a KTaₓSb₁₋ₓO₃ (x = 0.5)/SrₓPb₁₋ₓTiO₃ (x = 0.5) heterostructure, pseudomorphic on BiGa₀.₇₅In₀.₂₅O₃(001) was studied in an ML model of a dielectric-dependent hybrid+SOC (remark: this method failed a lab check), where its conduction-band offset (Sr₀.₅Pb₀.₅TiO₃ minus KTa₀.₅Sb₀.₅O₃) equals -1.22 eV.
Within an ML model of a dielectric-dependent hybrid+SOC, a PbSnₓTi₁₋ₓO₃ (x = 0.5)/LaAlₓLu₁₋ₓO₃ (x = 0.25) heterostructure, pseudomorphic on BaSnO₃(001) (remark: this method failed a lab check) is found to have a conduction-band offset (LaAl₀.₂₅Lu₀.₇₅O₃ minus PbSn₀.₅Ti₀.₅O₃) of 2.94 eV.